Predictions of a model fitted to DFT for possibly hypothetical materials (not first-principles results):

[ML-DFT-r2SCAN] trigonal BaBi2O4(0001) [P-31m]: E_surf = 0.10 J/m2
[ML-DFT-HSE06] Si0.49La0.39Ta0.12O1.156N0.472 glass (remark: a learned potential made the glass): predicted Eg including tail states = 4.08 eV
[ML-DFT-r2SCAN] orthorhombic Si2VZr2 [Pbam], neutral Si vacancy defect (Va_Si), Si-rich limit: defect formation energy = 3.85 eV
[ML-DFT-r2SCAN] amorphous Se78Ti9W8Si5 oxide (remark: a learned potential made the glass): static dielectric constant = 11.2
[ML-DFT-r2SCAN] diamond (111)–HfAl3 interface: areal energy density of the interface = 3.05 J/m2
[ML-DFT-HSE06] triclinic BiF4In2O4Sb [P-1]: predicted band gap = 3.52 eV
[ML-r2SCAN+rVV10] bcc Cs (110)/face-centered cubic Rh (100) stack (remark: this method failed a lab check): separation work = 1.44 J/m2
[ML-DFT (LDA)] tetragonal Fe6Ge4Si2Sr3 [P4/mmm]: predicted band gap = 0.00 eV
[ML-r2SCAN+rVV10] Fm-3m Ir(110) on P213 PtAl(100) (remark: this method failed a lab check): separation work = 4.17 J/m2
[ML-DFT-HSE06] tetragonal Cu2Ga3LiP5 [I4_1/a]: predicted band gap = 0.00 eV
[ML-r2SCAN+rVV10 with HSE06 band edges] monoclinic Nb2Se3 (10-1)/rhombohedral KNdS2 (10-14) interface (remark: this method failed a lab check; 4f levels left out): barrier height ΦBn = 1.73 eV
[ML-DFT-r2SCAN] Ba3Y3ScS8 [R-3m], (0001) surface: E_surf = 0.68 J/m2
[ML-DFT-HSE06] orthorhombic Mg2O5Y2(100) [Pna2_1], from the bulk band edges: valence band maximum below the vacuum level = 6.26 eV
[an ML model of a dielectric-dependent hybrid + SOC] β-Al0.5Ga1.5O3/β-Al1.25Ga0.75O3 on β-Al1.5Ga0.5O3(−201) (remark: this method failed a lab check): ΔEv (β-Al0.5Ga1.5O3 relative to β-Al1.25Ga0.75O3) = 0.26 eV
[ML-DD-r2SCANH] GaSi2C4P [I-42m]: predicted band gap = 2.74 eV
[ML-DFT-r2SCAN] hexagonal CuTa4Zn2(11-26) [P6_222]: vacuum work function = 4.25 eV
[ML-r2SCAN+U] Pa2TiF8 [C2/m]: formation energy from the elements = -3.74 eV per atom
[ML-r2SCAN+rVV10 with HSE06 band edges] Mo(110) on MgO(001) (rock salt structure): barrier height ΦBn = 3.05 eV
[ML-r2SCAN+rVV10] Ru(0001) on Al-ended AlB2(10−14) (aluminium diboride structure) (remark: this method failed a lab check): ideal work of separation (W_sep) = 3.93 J/m2
[ML-r2SCAN+rVV10 with HSE06 band edges] F-43m CdTe(100) on P-6m2 InSe(0001): ΔEv (CdTe relative to InSe) = 0.88 eV
[ML-r2SCAN with HSE06 band edges] Pd2Si on ZnSe(001) (remark: this method failed a lab check): barrier height ΦBn = 1.27 eV
[ML-DFT-r2SCAN] orthorhombic As2O5Si [Cmc2_1]: effective mass of electrons = 1.16 m_e
[ML-r2SCAN with hybrid band edges] a-ZrO2/GaP heterojunction (remark: a learned potential made the glass; this method failed a lab check): conduction-edge offset (barrier for electrons) = 0.91 eV
[ML-r2SCAN+rVV10] cubic Ir (110)/scheelite ZrGeO4 (001) stack (remark: this method failed a lab check): separation work = 1.67 J/m2